ML estimates for possibly hypothetical materials:

Compound & Symmetry & Method & Valence band maximum below the vacuum level [eV] \\
\hline
NbTaLa$_2$O$_2$N$_4$(001) slab & #1 & ML-DFT (r2SCAN) & 4.49 \\
Al$_2$CdO$_4$(021) slab & #35 & ML-r2SCAN+rVV10 & 6.50 \\
(10-14)-oriented PaS4Sc surface & R-3m, no. 166 & ML-r2SCAN+rVV10 & 6.32 \\
CaH$_2$(110) slab & #136 & ML-DFT (r2SCAN) & 5.30 \\